Surrogate-model predictions

At the ML-HSE06 level, N on O's site next to Zn on Y's site in C-type Y2O3 shows a binding energy of the complex formed via N_O(+2) + Zn_Y(-1) → N_O–Zn_Y(+1) of 2.01 eV.